ML estimates for real and hypothetical materials (not calculations).

[ML-HSE06] C22H18N4O4 in P-1, triclinic: electronic permittivity = 3.08